These calculated values have been blurred a little, so none is exact.

Turning to substitutional C on Ge or Si sites at the Si$_{0.75}$Ge$_{0.25}$/Si(110) interface (1.19×10¹⁴/cm²) (remark: the alloy is an ordered stand-in), the approximate DFT-r2SCAN shift in band alignment of Si$_{0.75}$Ge$_{0.25}$ with respect to silicon amounts to -0.02 eV.
For the segregation energy ΔE$_{seg}$ vs. bulk of Ga for Si in plane 1 (site 4, with 4 Ti and 4 Si as neighbours) at a contact of amorphous Ti0.50Si0.50 on Si, sample 3, approximate HSE06 with spin–orbit coupling yields about -1.42 eV.
Q: What is the approximate DFT-r2SCAN shift in the band lineup of Ge with respect to Si for C in place of Ge or Si at the interface of Ge on Si(001) (1.69×10¹⁴ per cm²)? A: -0.02 eV.
Next is substitutional Pb on Ge or Si sites at the Si$_{0.75}$Ge$_{0.25}$/Si(110) interface (0.6×10¹⁴/cm²) (remark: the alloy is an ordered stand-in), where approximate DFT-r2SCAN puts the E(impurity at interface) − E(impurity in bulk Si) at -0.08 eV.
Approximate DFT-r2SCAN puts the VBO (In$_{0.5}$Al$_{0.5}$As − In$_{0.5}$Ga$_{0.5}$As) for the In$_{0.5}$Al$_{0.5}$As/In$_{0.5}$Ga$_{0.5}$As(001) heterojunction at -0.26 eV.
[approximate DFT-HSE06] The ε(0/+) − E$_{v}$ for Sn on a lattice site complexed with Se on a lattice site in silicon is 1.2 eV.
